Calculated results with some random noise added

- 4H-silicon carbide, complex of a Cl dopant on a C site and a Mg dopant on a Si site: approximate HSE06 hybrid DFT charge-state transition level (1+/0) under the CBM 0.21 eV
- hexagonal boron nitride, complex of an Al dopant on a B site and a Be dopant on a B site: approximate HSE06 hybrid DFT charge-state transition level (1+/0) under the CBM 5.58 eV